Machine-learned estimates follow: all values approximate what the named method would give, and none is a calculation or measurement. Some random noise has been added.

Next is Al(111) on B-ended aluminium diboride-type HfB2(0001) with O at a coverage of 0.78 ML where the two meet (remark: not checked against measurements), where ML-predicted r2SCAN puts the relaxed work of separation (cost per unit area of detaching the film, with the impurity on the more favourable face) at about 0.9 J/m2.
ML-predicted r2SCAN+rVV10 predicts the relaxed work of separation (cost per unit area of detaching the film, with the impurity on the more favourable face) for Sn(100) on ZrN(001) (rock salt structure) with an amount of Si equivalent to 0.83 ML between them (remark: this method has passed no lab check, and failed one on pairs that react) to be about 1.1 J/m².
Entry for the interface between Pt(111) and IrO2(110) (rutile structure) containing S at 8.8 atoms per nm² (remark: this method has passed no lab check, and failed one on pairs that react): ML-predicted r2SCAN+rVV10 relaxed separation energy per unit area = 1.2 J/m².
Method: ML-predicted r2SCAN; property: relaxed adhesion energy (work per area to split the interface, minimized over which surface keeps the impurity); structure: an overlayer of Ag(111) on N-ended ε-Fe2N-type Ta2N(11-21) with 8.8 H atoms per square nanometre at the buried interface (remark: not checked against measurements); value: 0.6 J/m².
For the relaxed work of separation for Cr(110)/CrB-type YSi(111) with 3/4 ML of B between film and substrate (remark: not checked against measurements), the ML-predicted r2SCAN value is about 2.9 J/m2.
The ML-predicted r2SCAN prediction for the work of separation after relaxation of Sn(100) on MnP-type PtSi(111) with an amount of O equivalent to 0.93 ML between them (remark: not checked against measurements) is about 0.4 J/m2.
What does ML-predicted r2SCAN+rVV10 give for the relaxed work of adhesion of the La(111)-on-Ti-ended aluminium diboride-type TiB2(0001) interface carrying an amount of S equivalent to 1/2 ML (remark: this method has passed no lab check, and failed one on pairs that react)? 2.35 J/m².
For the impurity-modified work of separation for an interface holding 3.7 S atoms per square nanometre between Ag(111) and Ta2O5(100) (B-type pentoxide structure) (remark: this method failed a lab check: a work of adhesion's change between two substrates), the ML-predicted r2SCAN+rVV10 value is 0.5 J/m².
In the ML-predicted r2SCAN description of Sn(100) in contact with wurtzite-type ZnO(10-10) across an interface containing 1.08 ML of Mn (remark: not checked against measurements), the work of separation (relaxed separated slabs minus the joined interface, per unit area, with the impurity on its preferred side) is 0.99 J/m2.
Turning to Cr(110) in contact with NbB(111) (CrB structure) across an interface containing 3.2 B atoms per square nanometre (remark: this method has passed no lab check, and failed one on pairs that react), the ML-predicted r2SCAN+rVV10 relaxed adhesion energy (work per area to split the interface, minimized over which surface keeps the impurity) amounts to 4.68 J/m².
For the Zn(0001)/Ta2C(01-12) (anti-CdI2 structure) interface after the addition of O impurities at 9.9e14 cm⁻² (remark: not checked against measurements), the relaxed interfacial work of separation expected from ML-predicted r2SCAN is 0.0 J/m2.
According to ML-predicted r2SCAN+rVV10, the relaxed film-substrate work of separation for the Ca(111)/aluminium diboride-type ScB2(10-11) interface with a sheet density of 9.6e14 O atoms per cm² (remark: this method has passed no lab check, and failed one on pairs that react) equals about 1.3 J/m2.
Modelling Mo(110) deposited over N at 0.42 monolayer coverage on FeSi-type CoSi(110) (remark: not checked against measurements) with ML-predicted r2SCAN, one finds that the relaxed interfacial work of separation is 2.3 J/m².
This section concerns the interface between Rh(001) and rhombohedral perovskite-type LaAlO3(10-10) containing Ti at 11.4 atoms per nm² (remark: this method failed a lab check: a work of adhesion's change between two substrates), whose relaxed work of separation in ML-predicted r2SCAN+rVV10 is 2.8 J/m².
What does ML-predicted r2SCAN give for the relaxed work of separation (cost per unit area of detaching the film, with the impurity on the more favourable face) of the TiN(001)/N-ended tungsten carbide-type TaN(10-12) interface with 2.3e14 O atoms per square centimetre (remark: not checked against measurements)? 1.1 J/m².
We report the ML-predicted r2SCAN+rVV10 relaxed separation work for the interface between Ag(111) and Ca-ended CaSnO3(010) (orthorhombic perovskite structure) containing F at a coverage of 0.54 ML (remark: this method failed a lab check: a work of adhesion's change between two substrates) as about 1.48 J/m².
Entry for the W(110)/rock salt-type NbC(110) boundary decorated with 0.83 ML of F (remark: not checked against measurements): ML-predicted r2SCAN relaxed work of adhesion = 1.4 J/m2.
ML-predicted r2SCAN+rVV10 | an overlayer of Ag(111) on α-cristobalite-type SiO2(001) with 7.6 atoms of O per square nanometre at the buried interface (remark: this method failed a lab check: a work of adhesion's change between two substrates) | interfacial work of separation | 2.5 J/m²
